amorphous Si43Mo37Al20 oxide by ML-r2SCAN+rVV10 (remark: a learned potential made the glass) → density 3.32 g/cm^3
(SiO₂)₀.₇₅(TiO₂)₀.₁₃(ZrO₂)₀.₁₂ glass by ML-r2SCAN+rVV10 (remark: a learned potential made the glass) → density 2.65 g/cm^3
(In₂O₃)₀.₄₀₅(SnO₂)₀.₄₁₃(Al₂O₃)₀.₁₅₁(Na₂O)₀.₀₃₂ glass by ML-r2SCAN+rVV10 (remark: a learned potential made the glass) → density 6.11 g/cm^3
B₀.₅₁Si₀.₄₉O₀.₆₁₆N₀.₇₅₃ glass by ML-r2SCAN+rVV10 (remark: a learned potential made the glass) → density 2.34 g/cm^3
(B₂O₃)₀.₆₁(Ta₂O₅)₀.₃₉ glass by ML-r2SCAN+rVV10 (remark: a learned potential made the glass) → density 4.71 g/cm^3
Sr₆Sb₉Se₈₅ glass (at.%) by ML-r2SCAN+rVV10 (remark: a learned potential made the glass) → density 4.54 g/cm^3
(La₂O₃)₀.₇₈(Sc₂O₃)₀.₂₂ glass by ML-r2SCAN+rVV10 (remark: a learned potential made the glass) → density 5.84 g/cm^3
Si₀.₈₈Lu₀.₁₂O₁.₂₀₃N₀.₄₉₁ glass by ML-r2SCAN+rVV10 (remark: a learned potential made the glass) → density 3.31 g/cm^3
(SnO₂)₀.₈₆₃(In₂O₃)₀.₀₅₃(ZrO₂)₀.₀₈₄ glass by ML-r2SCAN+rVV10 (remark: a learned potential made the glass) → density 6.50 g/cm^3
non-crystalline Fe₆₄Na₂₉Zr₇ (at.%) by ML-DFT (r2SCAN) (remark: a learned potential made the glass) → density 4.86 g/cm^3
(SnO₂)₀.₆₄₉(In₂O₃)₀.₁₉₆(Nb₂O₅)₀.₁₅₅ glass by ML-r2SCAN+rVV10 (remark: a learned potential made the glass) → density 6.22 g/cm^3
Hf₀.₇₁Si₀.₂₃Al₀.₀₆O₁.₇₁₆N₀.₁₇ glass by ML-r2SCAN+rVV10 (remark: a learned potential made the glass) → density 7.65 g/cm^3